Estimated by a model fitted to DFT

With surrogate r2SCAN+rVV10, we obtain for Im-3m Fe(111) on F-43m ZnSe(111)A (remark: this method failed a lab check: work of separation) a work of separation of 1.71 J/m².
Calculations on PbFCl-type NdSF (001) with a hexagonal NbAu2 (10-10) overlayer with surrogate r2SCAN+rVV10 (remark: this method failed a lab check: work of separation) yield a work of separation of 2.22 J/m².